## chalcopyrite lithium aluminum ditelluride, magnesium on the aluminum site
ML-r2SCAN+rVV10 with HSE06 band edges results
remark: further charges may be stable
transition level below conduction band (0/-1): 2.7 eV

## hexagonal SiC (carborundum) (P6₃mc), aluminum on the carbon site
ML-hybrid DFT (HSE06) results
remark: further charges may be stable
transition level below conduction band (0/-1): 1.0 eV

## CaAs (P-62m), interstitial H
ML-hybrid DFT (HSE06) results
remark: further charges may be stable
transition level below conduction band (0/-1): 0.3 eV

## cubic BiRhS (P2₁3), nitrogen on the sulfur site
ML-hybrid DFT (HSE06) results
remark: further charges may be stable
transition level below conduction band (0/-1): 0.4 eV

## trigonal Ca₂MgSeS₂ (P3m1), calcium vacancy
ML-DD-RSH-CAM results
remark: further charges may be stable
transition level below conduction band (0/-1): 2.9 eV

## tetragonal AgIn₂PSe₂ (I-4m2), magnesium on the indium site
ML-hybrid DFT (HSE06) results
remark: further charges may be stable
transition level below conduction band (0/-1): 0.8 eV

## monoclinic Sn(TeO₃)₂ (P2₁/c), chromium on the tin site
ML-hybrid DFT (HSE06) results
remark: further charges may be stable
transition level below conduction band (0/-1): 3.0 eV

## rhombohedral SiSe (silicon monoselenide) (R3m), selenium vacancy
ML-r2SCAN+rVV10 with HSE06 band edges results
remark: further charges may be stable
transition level below conduction band (0/-1): 0.4 eV